# Learned estimates of DFT results for known or invented materials (not first-principles results)

crystal, space group, method, lowest plasmon [eV]
SnZn₃Ni₂Ca₂, No. 8, ML-r2SCAN meta-GGA, 12
Ca15Si2Sb3N4, Cm, ML-r2SCAN+rVV10, 10
Au2BeBi, P4/mmm, ML-r2SCAN meta-GGA, 11
GaScGe, No. 187, ML-r2SCAN meta-GGA, 16